## Nd$_{3}$Al$_{30}$Fe$_{4}$Ir$_{2}$ (space group P4/mmm)
ML-r²SCAN results
compression modulus: 106 GPa